Estimates, from a fitted model

Columns: ML-estimated band gap [eV]; ML-estimated temperature of fusion [kelvins]; ML-estimated volume per atom [Å³]; ML-estimated formation enthalpy [eV/atom]; ML-estimated shear modulus μ [GPa]
Ba3AsS4Br: 2.8 1400 29 -1.84 17.0
V2H10S2N13: 2.9 450 10.7 -0.01 8.0
AlCdS: 1.6 1100 21 -0.64 22.7
Ag0.39Bi0.45I2Li0.26: 1.6 670 36 -0.53 7.8
SnF6O2S: 5.9 410 14.5 -2.07 9.3
Sn0.89In0.11S: 1.1 960 25 -0.49 18.7
Ag2SnTe3 (Cc): 0.20 830 32 -0.16 11.2
SiS0.5Te1.5: 1.8 790 31 -0.31 8.6
Bi2Te2.5S0.5: 0.25 860 32 -0.19 19.3
KV1.75P0.25O6: 2.3 950 15.1 -2.37 19.6
Zn0.77Co0.23Se: 2.3 1500 23 -0.73 26.1
BaPdO3: 1.7 1600 14.5 -1.72 30.5
Zn2MnO3F2: 2.4 1300 10.6 -2.13 54
Cs3Y4Si6PO22: 6.8 1900 15.0 -3.30 45.6
Al6S7: 2.5 1300 18.6 -1.15 33.9
Cs2Ga2SiSe6: 2.7 1000 31 -1.05 10.4
Ba0.7Sr0.3B8O13: 6.6 1100 10.7 -2.81 38.4
Cu2In4Se7: 1.1 1200 26 -0.56 19.3
RbCr5Se8: 0.74 1400 21 -0.82 30.4
K2Nb4CdO12 (Pnma): 3.4 1500 14.2 -2.64 53
K6Ta1.83Nb2.17S25: 2.0 890 25 -0.91 11.1
In2TeSe1.88O0.12: 1.5 1100 32 -0.59 11.4
Ti0.5035Zr0.5035S2: 1.0 1400 21 -1.59 26.3
HfHgS3: 1.9 1400 23 -1.13 22.4
Ho2Al3Zn6B3O18: 4.6 1700 10.5 -2.77 68
CsLi6AgC7O15: 3.6 780 12.0 -1.71 17.5
Ba2GdInS5: 2.9 1600 26 -1.98 26.1
RbTaSe2O7: 4.5 1100 16.2 -1.83 23.0
scandium oxide chloride (ScOCl): 5.7 1800 17.9 -3.34 28.0
NaGa3Se5: 2.8 1100 25 -0.89 14.2
Rb2Ce(PO4)2: 2.5 1300 16.5 -2.91 24.9
CeP2O7: 3.6 1200 14.8 -2.90 28.3